ML-r2SCAN+rVV10 gives a fluorite ThO2(111)/monoclinic MgV2O6(001) stack (remark: this method failed a lab check) an ideal work of separation (W_sep) of 1.20 J/m^2.